Ba3Cu2Ga3 (C2/m), (110) surface
functional: ML-BEEF-vdW, on RPBE's structures
E_ads(H) from BEEF-vdW: -0.35 eV

Y3ScGa2Co4 (P3m1), (20-23) surface
functional: ML-RPBE
RPBE ΔE_ads(*H): -0.80 eV

La3Ru7 (P21/m), (101) surface
functional: ML-BEEF-vdW, on RPBE's structures
E_ads(H) from BEEF-vdW: -0.66 eV

Mg3Au7Ni4 (C2/m), (31-1) surface plane
functional: ML-RPBE
RPBE ΔE_ads(*H): -0.27 eV

YMoGe3 (P63/mmc), (10-12) surface
functional: ML-BEEF-vdW, on RPBE's structures
E_ads(Cl) from BEEF-vdW: -1.72 eV

Zr9Ga3As2N4 (C2/m), (20-1) surface plane
functional: ML-RPBE
RPBE ΔE_ads(*H): -0.63 eV

PdB2H (P2/c), (100) surface plane
functional: ML-RPBE
RPBE ΔE_ads(*S): -0.43 eV

SrSnSe2 (P4/mmm), (110) surface
functional: an ML model of the study of adsorption in HSE06+D4 (starting from r2SCAN's structures)
fluorine adsorption energy E_ads at the HSE06-D4 level: -0.04 eV

Cu28Be3Pd5 (Cm), (010) surface plane
functional: ML-RPBE
E_ads of OH (RPBE): -0.53 eV

Nb5Si4 (P63/mcm), (10-12) surface plane
functional: ML-RPBE
RPBE ΔE_ads(*H): -0.78 eV

Ge5In3 (Cmmm), (221) surface plane
functional: ML-RPBE
RPBE ΔE_ads(*H): 0.10 eV

ScAlCu4As2O12 (P63mc), (21-30) surface
functional: ML-RPBE
RPBE ΔE_ads(*N): 2.11 eV